1. Tb2Gd3Mn10Ge10 [P-6m2, #187], Vac_Ge[0] defect, Ge-rich: ML-r2SCAN meta-GGA E_f 2.14 eV
2. GeTaF6 [P42/mnm], neutral F vacancy, F-rich: ML-r2SCAN+U E_f 5.14 eV
3. MnCo3B2 [P4/mbm], neutral Mn vacancy, Mn-rich: ML-r2SCAN meta-GGA E_f 2.19 eV
4. Ca6AgAl2 [P42/mnm, #136], Vac_Ag[0] defect, Ag-rich: ML-r2SCAN meta-GGA E_f 0.82 eV